A fitted model's guesses for real and hypothetical materials

Calculations on Se0.46Te0.44Ge0.1 glass with ML-r2SCAN+rVV10 (remark: a learned potential made the glass) yield an energy of formation of 0.02 eV per atom.

Calculations on LuBiTe in P4/nmm, tetragonal with ML-r2SCAN meta-GGA yield a formation energy from the elements of -1.00 eV per atom.

With ML-r2SCAN meta-GGA, we obtain for Y2Sc4Zn5Ga12 in C2, monoclinic a predicted energy gap of 0.00 eV.

Calculations on Mg_Si in Ag2ZnSiS4 in Pmn21, orthorhombic (at the defect's most favorable μ limit) with ML-r2SCAN with HSE06 band edges (remark: further charges may be stable) yield a defect formation enthalpy with the Fermi energy at midgap of 1.04 eV.

With ML-r2SCAN meta-GGA, we obtain for Ba2B5 in C2/c, monoclinic a B_0 of 48.4 GPa.

Calculations on ordered Al0.75Ga0.25Sb0.5As0.5 in P-1, triclinic with ML-r2SCAN+rVV10 yield an effective mass of holes of 0.38 m_0.

With ML-r2SCAN meta-GGA, we obtain for a (130) slab of SnPt2Al in Cmcm, orthorhombic a chlorine adsorption energy calculated with the r²SCAN functional of -1.44 eV.

With ML-r2SCAN meta-GGA, we obtain for a (0001) slab of Eu6AgGe2 in R-3m, rhombohedral a work function Φ of 2.60 eV.